| Compound | Symmetry | Method | Estimated band gap [eV] |
|---|---|---|---|
| Co4CrFe3RuSb | F-43m | ML-HSE06 | 0.00 |
| Mg3P2 | P42/nmc | ML-G0W0 with spin-orbit coupling | 2.64 |